Approximate values from a learned model (not calculations).

Cu4Bi11 (No. 156) was studied in ML-r2SCAN, where its ε_2 at 0.75 eV excluding the intraband (Drude) term equals 100.

Ni9Ag4Pd39Au2 (Pc) was studied in ML-r2SCAN, where its ε_2 at 0.75 eV excluding the intraband (Drude) term equals 68.

SrSn2Ga2 (P4/nmm) was studied in ML-r2SCAN, where its ε_2 at 0.75 eV excluding the intraband (Drude) term equals 21.7.

Within ML-r2SCAN, La4ZrCd5 (No. 123) is found to have an ε_2 at 0.75 eV excluding the intraband (Drude) term of 42.9.

Within ML-r2SCAN, LaZn2Pt2 (No. 2) is found to have an ε_2 at 0.75 eV excluding the intraband (Drude) term of 48.4.

Ca2O2Pt2As3 (No. 119) was studied in ML-r2SCAN, where its ε_2 at 0.75 eV excluding the intraband (Drude) term equals 7.8.

Within ML-r2SCAN, Hf4Ga3Fe3Ir2 (No. 8) is found to have an ε_2 at 0.75 eV excluding the intraband (Drude) term of 40.9.

YNb2Co9 (No. 166) was studied in ML-r2SCAN, where its ε_2 at 0.75 eV excluding the intraband (Drude) term equals 70.